Neural-network predictions for possibly hypothetical materials (not calculations).

NbLi2S4 (0 0 1) in I-42m / ML-r2SCAN+D4 / surface energy σ: 0.17 J/m²
GaV2C in R-3m / ML-DFT-r2SCAN / room-temperature resistivity: 27.5 μΩ-cm